Estimates, from a fitted model

Table. ML-estimated dielectric constant.
BaIn2Ge2Te8: 15.6
Tb<sub>3</sub>PtBr<sub>3</sub>O<sub>5</sub>: 11.3
Ca<sub>5</sub>Ga<sub>6</sub>O<sub>14</sub>: 10.3
SrGd<sub>2</sub>PdO<sub>5</sub>: 22.1
Mg<sub>0.32</sub>Be<sub>0.68</sub>O: 8.5
Sr<sub>2</sub>YAlCu<sub>2</sub>O<sub>7</sub>: 16.1
Na<sub>1.6</sub>Rh<sub>0.96</sub>Sn<sub>0.4</sub>O<sub>4</sub>: 12.6
Li3Zn3Fe4P5O21: 8.4
Na<sub>2</sub>SiP<sub>4</sub>O<sub>13</sub> [P-1]: 5.4
Pr<sub>2</sub>GeO<sub>5</sub>: 14.0
Mg<sub>1.8</sub>Ti<sub>0.05</sub>Fe<sub>0.22</sub>Si<sub>0.95</sub>O<sub>4</sub>: 7.8
Sr<sub>5</sub>Ta<sub>3.8</sub>Ir<sub>0.2</sub>O<sub>15</sub>: 34.1
SrHf0.998Cr0.002O3: 26.8
yttrium tungstate: 7.7
Se<sub>0.1</sub>S<sub>0.9</sub>F<sub>4</sub>: 4.28
Ir2BaP2O7: 8.1